Estimates, from a fitted model

Columns: ML-estimated energy gap [electronvolts]; ML-estimated bulk modulus [gigapascals]; ML-estimated Debye temperature [kelvin]
N0.75C0.25 3.95 12 287
PbTe0.4365As0.0135Se0.35S0.2 0.33 46 170
Zn3P2S7.92Se0.08 3.04 39 293
La2CdS3.8O0.2 2.64 68 250
Zn0.2Ga0.8As0.6Te0.4 1.41 61 276
LiGa0.21In0.79Te2 1.78 29 179
Sr2Zn(SeO3)3 4.64 45 303
RbSrB5O9 4.40 40 400
mercury zinc sulfide (Hg0.85Zn0.15S) 1.22 57 169
strontium calcium oxide (SrCaO3) 4.37 90 429
Sc4Cu3SO12 2.50 140 512
Na4CuI2Cl4 3.04 21 181
barium terbium titanium oxide (BaTb2Ti3O10) 3.28 140 480
mercury cadmium sulfide (Hg0.09Cd0.91S) 2.10 60 208
barium lead selenide (BaPbSe3) 1.10 34 165
potassium rhodium phosphide (K1.9Rh0.1P3) 1.24 22 264